# Predictions of a model fitted to DFT for real and hypothetical materials (not first-principles results)

compound & method & remark & electron barrier [eV] \\
\hline
Mg2Y2O5/Ge7Sn gate stack & ML-r²SCAN with hybrid band edges & a learned potential made the glass; this method failed a lab check & 2.97 \\